Calculated results with some random noise added

| Crystal | Space group | Case | Functional | Remark | Result |
|---|---|---|---|---|---|
| wurtzite GaN | - | first-neighbour pair formed by substitutional Mn on the Ga site and one Be atom in place of a host Ga atom | approximate HSE06 | - | equilibrium binding energy at the conduction band's bottom -0.2 eV |
| quartz (SiO2) | P3221 | Li interstitial beside Al substituting for Si | approximate HSE06 | - | charge-neutral pair binding energy 7.43 eV |
| silicon | - | Au at a Si site beside Al substituting for Si | approximate HSE06 | - | binding energy with the Fermi level at mid-gap 0.73 eV |
| SiGe, ordered as zinc blende (the real alloy is random) | - | single As atom replacing Si and one As atom in place of a host Si atom side by side | approximate HSE06 | As_Si–As_Si can rearrange into a lower defect | reaction energy gain for As_Si(+1) + As_Si(+1) + e⁻ → As_Si–As_Si(+1) 0.24 eV |